Surrogate-model predictions

Task: estimate the estimated HSE06 result for the B-on-Hf substitution immediately neighbouring a single O interstitial in monoclinic HfO2 (remark: shallow levels aren't counted).
Answer: ε(0/-1) above the valence band maximum 1.66 eV

Q: What does estimated HSE06 give for the first-neighbour pair formed by Mn occupying one Ga site and Mn substituting for Ga in wurtzite GaN [P63mc] (remark: shallow levels aren't counted)?
A: The energy of the +1/0 transition above the valence band top is 0.85 eV.

Q: What does estimated HSE06 give for B on the Si sublattice in the first coordination shell of one Mg atom in place of a host Si atom in 4H-SiC (remark: shallow levels aren't counted)?
A: The location of ε(-2/-3) above the valence band edge is 1.99 eV.

Q: What does ML-HSE06 give for a Co interstitial beside Zn substituting for Zr in Hf0.5Zr0.5O2 in hafnia's polar orthorhombic form, with Hf and Zr in alternate (001) planes (remark: shallow levels aren't counted)?
A: The energy of the -3/-4 transition above the valence band top is 5.53 eV.

Task: estimate the estimated HSE06 result for a complex of a single C atom replacing O and substitutional Be on the Zr site at nearest-neighbour separation in monoclinic ZrO2 (remark: shallow levels aren't counted).
Answer: location of ε(+6/+4) above the valence band edge 0.51 eV